monoclinic As$_{11}$GaInS$_{19}$ (space group Cm); ML-r²SCAN+rVV10; predicted band gap 0.00 eV
tetragonal Ti$_{3}$W$_{2}$Zn$_{2}$ (space group I4/mmm); ML-r²SCAN; predicted band gap 0.00 eV